Formula & Symmetry & Functional & me* [m₀] \\
\hline
CsRbGa₂Cl₈ & R3̄, rhombohedral & ML-r²SCAN+rVV10 & 0.56 \\
DyMgAl5C5 & R-3m & ML-r²SCAN & 0.40 \\
Ca₂CoHfO₆ & P6₅22, hexagonal & ML-r²SCAN+U & 13.6 \\
MnYAlSe₄ & I4̄, tetragonal & ML-r²SCAN+rVV10 & 2.06 \\
La₂CrO₂Se₂ & P1̄, triclinic & ML-r²SCAN & 1.80 \\
NaIrClO₆ & P312, trigonal & ML-r²SCAN & 7.8 \\
ZnFe₇O₂F₁₄ & I4/mcm, tetragonal & ML-r²SCAN+rVV10 & 9.1 \\
Ta₃AsP₆O₂₄ & P1̄, triclinic & ML-r²SCAN & 4.7 \\
Na2Ba3B5O8(SO4)2(OH)2Cl & C2/c & ML-r²SCAN & 0.59 \\
Mg₁₆SbS₁₅ & Fmm2, orthorhombic & ML-r²SCAN & 1.87 \\
Na3LiAcYSnF14 & P-1 & ML-r²SCAN & 0.80 \\
KBAsCl & P3m1, trigonal & ML-r²SCAN & 0.42 \\